- GaCuO2 (R-3m), Co on Cu's site: ML-DD-RSH-CAM (remark: further charges may be stable) donor ionization energy (0/+) 1.76 eV
- Hf2ZrO6 (Pca21): ML-DFT (r2SCAN) frequency ω of the strongest infrared-active mode 357 cm^-1
- K2SO4 (Fddd), lithium substituting for potassium, growth conditions most conducive to defect formation: ML-r²SCAN with HSE06 band edges (remark: further charges may be stable) formation energy (charge 0, Fermi level at VBM) 0.46 eV
- ZnGePdSe4 (Pca21): ML-DFT (r2SCAN) effective mass of the hole polaron 0.97 mₑ